A fitted model's guesses for real and hypothetical materials:

[ML-r²SCAN+rVV10] Mo (110) on monoclinic tungsten trioxide-type WO3 (−101) (remark: this method failed a lab check): work of separation = 1.7 J/m²